Estimates for ideal, clean interfaces

According to estimated r²SCAN+rVV10, Ca3VN3(100) with a tungsten trioxide (001) overlayer has a work of interfacial separation of 1.3 J m-2.
According to estimated r²SCAN+rVV10, VIr3(111) with a LaNi2(111) overlayer has a work of interfacial separation of 3.5 J m-2.